Estimated by a model fitted to DFT

* zinc-blende ZnS, single Cu interstitial and substitutional Al on the Zn site on neighbouring sites: ML-predicted HSE06 (remark: shallow levels aren't counted) (+2/0) level measured from the valence band maximum 2.32 eV
* zircon (ZrSiO4), 1NN complex of one As atom in place of a host Zr atom with an empty Zr lattice site: ML-estimated HSE06 binding energy associated with As_Zr(+1) + v_Zr(+1) → As_Zr–v_Zr(+2) 0.06 eV
* Si [Fd-3m], Pd substituting Si and migrating via a Si vacancy carrying total charge +2, diamond-cubic: ML-r2SCAN kinetic barrier to long-range diffusion 1.36 eV
* monoclinic HfO2, one I atom in place of a host O atom with Ca substituting for Hf as its nearest neighbour: ML-predicted HSE06 (remark: shallow levels aren't counted) transition level for +5/+3 relative to the VBM 0.43 eV
* monoclinic ZrO2 [P21/c], Mo occupying one Zr site paired with a single Zr vacancy at nearest-neighbour distance: ML-predicted HSE06 (remark: shallow levels aren't counted) E(+1/-2) − E_VBM 1.55 eV
* ZnSe [F-43m], interstitial Br atom, q = -1, zinc-blende: ML-estimated r2SCAN hopping barrier for long-range diffusion 0.78 eV
* TiN, He interstitial, rock-salt: ML-r2SCAN rate-limiting migration barrier 0.89 eV
* cubic Sc2O3, V_Sc vacancy beside Mg substituting for Sc: ML-predicted HSE06 (remark: shallow levels aren't counted) ε(0/-1) − E_V 1.48 eV
* GaN, Pd_int^+3, wurtzite: ML-r2SCAN diffusion barrier 1.16 eV
* zinc-blende GaAs, single Re atom replacing Ga with one Na atom in an interstitial position as its nearest neighbour: ML-HSE06 pair binding energy at total charge 0 0.48 eV
* α-Al2O3, Ba_Al-N_O pair: surrogate HSE06 equilibrium binding energy at the conduction band's bottom -0.98 eV
* β-Si3N4, substitutional tin on the silicon sublattice paired with interstitial manganese: ML-estimated HSE06 (remark: shallow levels aren't counted) (0/-1) level measured from the valence band maximum 3.76 eV
* cubic In2O3, Y on In's site next to interstitial Mn: ML-HSE06 binding energy, neutral complex from neutral partners 0.08 eV
* β-Ga2O3, Ge-on-Ga substitution adjacent to P occupying one Ga site: surrogate HSE06 binding energy (positive if they attract) (Fermi level at the host's own trapped hole's level) -0.62 eV
* diamond-cubic Ge [Fd-3m], interstitial Be atom in the first coordination shell of the O-on-Ge substitution: estimated HSE06 binding energy of the +2 complex 1.73 eV
* cubic BN, missing N atom next to interstitial F: ML-HSE06 (remark: shallow levels aren't counted) ε(-1/-2) − E_V 5.62 eV
* InP [F-43m], In-site Sr with an adjacent In vacancy with charge -4, zinc-blende: ML-predicted r2SCAN diffusion barrier 1.99 eV
* rutile TiO2, Al on Ti's site next to interstitial Cu: estimated HSE06 association energy for Al_Ti(-1) + Cu_i(+2) → Al_Ti–Cu_i(+1) 0.41 eV
* α-quartz SiO2, B_Si-Hf_Si complex: ML-estimated HSE06 charge-neutral pair binding energy 0.52 eV
* 4H-SiC, Ge-on-Si substitution immediately neighbouring substitutional Al on the C site: ML-estimated HSE06 (remark: shallow levels aren't counted) thermodynamic charge transition level (+2/+1) from the valence band 0.36 eV
* rock-salt MgO, single Ge atom replacing Mg and the Cr_i defect on neighbouring sites: ML-HSE06 energy released by the reaction Ge_Mg(+2) + Cr_i(+2) → Ge_Mg–Cr_i(+4) -1.3 eV
* 3C-GaP, complex of substitutional Al on the Ga sublattice and a La atom occupying a Ga site: surrogate HSE06 pair binding energy at total charge 0 0.06 eV
* diamond, F_i defect directly beside one Al atom in place of a host C atom: estimated HSE06 complex binding energy for total charge -1 1.35 eV
* wurtzite ZnO [P63mc], lanthanum atom occupying a zinc site next to an iron interstitial: surrogate HSE06 neutral binding energy 0.04 eV
* HfZrO4 [Pc], 1NN complex of one Sr atom in place of a host Hf atom with Be at a site normally held by Zr, an ordered alloy: surrogate HSE06 (remark: shallow levels aren't counted) 0/-1 level relative to the VBM 1.4 eV
* zinc-blende ZnTe, F-on-Te substitution next to La substituting for Zn: surrogate HSE06 binding energy (positive if they attract) (F_Te(+1) + La_Zn(+1) → F_Te–La_Zn(+2)) 0.32 eV
* rhombohedral LaAlO3 [R-3c], Cd in place of one Al atom paired with a V_Al vacancy: ML-predicted HSE06 charge-conserving binding energy for Cd_Al(0) + v_Al(+1) → Cd_Al–v_Al(+1) 0.78 eV
* GeO2, mobile interstitial Sb, q = -1, α-quartz: ML-predicted r2SCAN hopping barrier for long-range diffusion 1.23 eV
* zinc-blende GaSb, Cl substituting for Sb with substitutional Cu on the Ga site as its nearest neighbour: ML-predicted HSE06 defect-pair binding energy for Cl_Sb(+2) + Cu_Ga(-2) → Cl_Sb–Cu_Ga(0) 1.43 eV
* wurtzite BeO, interstitial P with charge -1: ML-estimated HSE06 energy barrier for diffusion (excluding formation) 1.27 eV
* sinoite (Si2N2O), pair made of an O vacancy defect and a vanadium interstitial defect: ML-DFT-HSE06 binding energy of the complex (positive means attraction) for (Vac_O–vanadium_i)^{-2} formed from Vac_O^{-1} + vanadium_i^{-1} 1.78 eV
* tetragonal SrTiO3, single F interstitial as a nearest neighbour of one Be atom in an interstitial position: ML-estimated HSE06 binding energy (positive if they attract) (Fermi level at the conduction band's bottom) 0.26 eV